# Surrogate-model predictions for possibly hypothetical materials

Crystal, Symmetry, System, Functional, Remark, Result
Ir, P6_3/mmc, isolated Zn impurity, ML-r2SCAN, -, heat of solution from its element -0.15 eV
Fm-3m PbF2(110) on Fm-3m Ir(111), -, -, ML-r2SCAN+rVV10, this method failed a lab check, work of separation 0.98 J/m²
MgAuNb, P6_3/mmc, -, ML-r2SCAN, -, bulk modulus 131 GPa
Sc4GeS3(0001) slab, R-3m, -, ML-r2SCAN+rVV10, -, surface energy 1.50 J/m2
Pd3Ni(012) slab, Pmm2, -, an ML model of the study of adsorption in HSE06 (starting from r2SCAN's structures), -, adsorption energy of O by HSE06 0.91 eV
KTi4Cu4Tc6Al4As2, I4/mmm, -, ML-r2SCAN, -, bulk modulus 84 GPa
AlRuLa(0001) slab, P-6m2, -, ML-r2SCAN, -, surface energy 1.08 J/m2
Cd0.0625Zn0.9375O/Al0.5Ga0.5N on Mg0.375Zn0.625O(0001), -, -, ML-HSE06 + spin-orbit coupling, this method failed a lab check, electron barrier from the first layer into the second 1.06 eV
TeO(SeO3), Pnma, -, ML-r2SCAN+D4, without LO-TO splitting, highest zone-center phonon 886 cm-1
CaSbCl6, Fm-3m, -, ML-HSE06, -, estimated band gap 0.07 eV
amorphous Au78Ta22 oxide, -, -, ML-r2SCAN, a learned potential made the glass, static dielectric constant 17.0
fcc Au(110)/orthorhombic AlTaO4(010), -, -, ML-r2SCAN+rVV10 with HSE06 band edges, this method failed a lab check, electron barrier 1.97 eV
TaSe2/1L BiOCl, -, -, ML-r2SCAN+rVV10 with HSE06 band edges, this method failed a lab check, electron barrier 0.93 eV
Mg2Sc10Te9Se3, Cmmm, -, ML-r2SCAN, -, bulk modulus 64 GPa
Ta2Ti10Co3Ni5, P1, -, ML-r2SCAN, -, formation energy -0.27 eV/atom
AlN0.27O1.09 gate dielectric on GaN, -, -, ML-r2SCAN with hybrid band edges, a learned potential made the glass; this method failed a lab check, electron barrier 2.16 eV